ML-r2SCAN meta-GGA gives the As–Fe exchange defect in Ag₈FeVAs₃ in Pmma, no. 51 (charge: 0) a formation energy of a close antisite pair of 1.20 eV.

ML-r2SCAN meta-GGA gives GdLaCr2O6 in Pmn21 a bulk elastic modulus of 196 GPa.

an ML model of a learned potential gives amorphous As36Te64 a density (d) of 5.50 g/cc.

ML-r²SCAN+rVV10 with HSE06 band edges predicts that Fm-3m Pt(100) on Fd-3m CoCr2O4(100) (remark: this method failed a lab check) has an n-SBH of 1.96 eV.

ML-r2SCAN meta-GGA predicts that Zr2Ga on Si(110), with segregated Ga has an interface energy of -0.05 J m-2.

ML-r²SCAN with HSE06 band edges predicts that Co on In's site in InVO4 in P2/c (remark: further charges may be stable) has a charge-state transition level (0/−1) referenced to the VBM of 1.78 eV.

ML-r²SCAN+rVV10 gives ZnSe(110)/MgAu(110) (remark: this method failed a lab check) a work of separation W_sep of 1.04 J m-2.

ML-r2SCAN meta-GGA predicts that ScBiSr₂O₆ in P2₁/c, no. 14 has an effective mass (holes) of 3.6 mₑ.